Cs2NiAtO6 (#12) was studied in ML-r2SCAN meta-GGA, where its transverse sound speed equals 1.56 km/s.
Within ML-r2SCAN meta-GGA, TiMoN2 (#25) is found to have a transverse sound speed of 5.64 km/s.
Within ML-r2SCAN meta-GGA, NdDy3Zn4Ga6 (#99) is found to have a transverse sound speed of 2.51 km/s.
CsNi2Se2 (#139) was studied in ML-r2SCAN+rVV10, where its transverse sound speed equals 2.01 km/s.